Estimates, from a fitted model

Each compound, then its ML-estimated effective mass [m₀]
gallium aluminum antimonide Ga<sub>0.3</sub>Al<sub>0.7</sub>Sb = 0.15
Na4ZnN2 = 0.37
Cd<sub>1.15</sub>Y<sub>1.7</sub>Sn<sub>0.1425</sub>Ti<sub>0.0075</sub>O<sub>4</sub> = 0.47
InGa<sub>10</sub>Zn<sub>3</sub>P<sub>3</sub>O<sub>27</sub> = 0.37
KCdSb = 0.09
K<sub>3</sub>Mg<sub>3</sub>Zn<sub>3</sub>Sb<sub>3</sub>As<sub>2</sub> = 0.25
cubic Sr<sub>3</sub>N<sub>2</sub> (strontium nitride) [No. 206] = 0.25
cadmium mercury telluride Cd<sub>0.1</sub>Hg<sub>0.9</sub>Te = 0.029